1. cubic Cu(100) covered by orthorhombic SrRuO₃(010), coincidence cell 4: ML-r2SCAN+rVV10 contact potential difference Φ(SrRuO₃) − Φ(Cu) 0.1 eV
2. P63/mmc Sr(10-11) on Fm-3m Cu(111), fit 2: ML-r2SCAN+rVV10 contact potential difference Φ(Sr) − Φ(Cu) -2.3 eV
3. cubic Co(100) covered by cubic Fe(110): ML-r2SCAN+rVV10 contact potential difference Φ(Fe) − Φ(Co) 0.6 eV
4. tetragonal MoO₂(100) covered by orthorhombic W₂C(010): ML-r2SCAN+rVV10 contact potential difference Φ(W₂C) − Φ(MoO₂) -1.5 eV
5. tetragonal W₅Si₃(100) covered by cubic Ir(100): ML-r2SCAN+rVV10 contact potential difference Φ(Ir) − Φ(W₅Si₃) 1.2 eV
6. I41/amd Sn(110) on Cmce Ga(001): ML-r2SCAN+rVV10 contact potential difference Φ(Sn) − Φ(Ga) 0.4 eV
7. cubic Nb(110) covered by rhombohedral Ni₃S₂(101̄1): ML-r2SCAN+rVV10 contact potential difference Φ(Ni₃S₂) − Φ(Nb) 0.0 eV
8. orthorhombic Y₃Ge₄(001) covered by hexagonal Cd(0001): ML-r2SCAN+rVV10 contact potential difference Φ(Cd) − Φ(Y₃Ge₄) 0.6 eV
9. cubic DyH₂(111) covered by orthorhombic Ag₃Sn(001): ML-r2SCAN+rVV10 contact potential difference Φ(Ag₃Sn) − Φ(DyH₂) 1.5 eV
10. orthorhombic CuSe₂(101) covered by tetragonal CoSn₂(100): ML-r2SCAN+rVV10 contact potential difference Φ(CoSn₂) − Φ(CuSe₂) -0.9 eV
11. hexagonal Ti₂AlN(0001) covered by tetragonal ZrH₂(101): ML-r2SCAN+rVV10 contact potential difference Φ(ZrH₂) − Φ(Ti₂AlN) -1.1 eV
12. cubic Fe(111) covered by cubic Pt(111): ML-r2SCAN+rVV10 contact potential difference Φ(Pt) − Φ(Fe) 2.0 eV
13. TaN(101̄1) (P6̄m2) covered by hexagonal Nb₃Se₄(101̄0): ML-r2SCAN+rVV10 contact potential difference Φ(Nb₃Se₄) − Φ(TaN) -0.5 eV
14. cubic Au(111) covered by cubic ScSe(100): ML-r2SCAN+rVV10 contact potential difference Φ(ScSe) − Φ(Au) -2.2 eV
15. Fm-3m Al(111) on Pnma Ir2Si(001): ML-r2SCAN+rVV10 contact potential difference Φ(Al) − Φ(Ir₂Si) -1.0 eV
16. Fm-3m ErAs(100) on Pm-3m CoGa(111), fit 3: ML-r2SCAN+rVV10 contact potential difference Φ(ErAs) − Φ(CoGa) -0.5 eV
17. orthorhombic NiSb₂(101) covered by hexagonal Ti₂GaN(0001): ML-r2SCAN+rVV10 contact potential difference Φ(Ti₂GaN) − Φ(NiSb₂) 0.2 eV
18. Pnma Ru2Si(001) on P-6m2 TaN(11-20): ML-r2SCAN+rVV10 contact potential difference Φ(Ru₂Si) − Φ(TaN) 0.1 eV
19. tetragonal Nb₅Te₄(110) covered by cubic Li(110): ML-r2SCAN+rVV10 contact potential difference Φ(Li) − Φ(Nb₅Te₄) -0.7 eV
20. Cmcm TaB(010) on P4/mbm Ta3B2(111), fit 2: ML-r2SCAN+rVV10 contact potential difference Φ(TaB) − Φ(Ta₃B₂) 0.0 eV
21. hexagonal NbSi₂(0001) covered by orthorhombic NiB(111): ML-r2SCAN+rVV10 contact potential difference Φ(NiB) − Φ(NbSi₂) 1.3 eV
22. cubic NdB₆(111) covered by orthorhombic LaRh(010): ML-r2SCAN+rVV10 contact potential difference Φ(LaRh) − Φ(NdB₆) -1.3 eV
23. cubic V(100) covered by cubic YPt₃(111), coincidence cell 2: ML-r2SCAN+rVV10 contact potential difference Φ(YPt₃) − Φ(V) 0.5 eV
24. rhombohedral Bi₄Se₃(0001) covered by tetragonal Pt₂Si(101): ML-r2SCAN+rVV10 contact potential difference Φ(Pt₂Si) − Φ(Bi₄Se₃) 0.6 eV